Estimated by a model fitted to DFT

Crystal	Functional	Remark	Work of separation [J/m²]
Li (110)/YAlO3 (001) stack	ML-predicted r2SCAN+rVV10	this method failed a lab check: a work of adhesion's change between two substrates	1.35
Bi (0001)/TmIn3 (100) interface	ML-predicted r2SCAN+rVV10	-	0.94
Co2MnSi (110)/Cu3TaSe4 (110) interface	ML-predicted r2SCAN+rVV10	this method failed a lab check: work of separation	1.4
TmOI (001)/NbRuSb (100) interface	ML-predicted r2SCAN+rVV10	-	0.75
Pm-3m CoAl(110) on P63mc CdBr2(0001)	ML-predicted r2SCAN+rVV10	this method failed a lab check: work of separation	0.19
Ce (001)/HfGeO4 (112) stack	ML-predicted r2SCAN+rVV10	this method failed a lab check: a work of adhesion's change between two substrates	3.07
Te (10-10)/PdSe2 (001) interface	ML-predicted r2SCAN+rVV10	-	0.38
CoGa (110)/ZrC (100) interface	ML-predicted r2SCAN+rVV10	-	2.15
RhTe (10-10)/monoclinic Al2O3 (100) interface	ML-predicted r2SCAN+rVV10	this method failed a lab check: work of separation	0.3
MnF2 (100)/ThNiSn (110) interface	ML-predicted r2SCAN+rVV10	-	1.55
PbBr2 (001)/AgI (111)A interface	ML-predicted r2SCAN+rVV10	-	0.3
LuPd (100)/cubic TaN (100) interface	ML-predicted r2SCAN+rVV10	-	2.58